According to ML-r2SCAN+rVV10, CaMgZnSi₂HgAs₂ [P1̄] (temperature: 300 K) has an isotopically pure lattice thermal conductivity of 1.22 W/(m K).